# Predictions of a model fitted to DFT (not first-principles results)

When the single-layer SnS2/Sc(0001) interface is calculated with ML-r2SCAN+rVV10, the Wad (unrelaxed) is 8.99 J m-2.
We ran ML-HSE06 on a learned potential's paths on V_Er migration in CrErO6Te (space group Cm, monoclinic) (ion charge: 3, path: the easiest) and found that its diffusion barrier is 3.40 eV.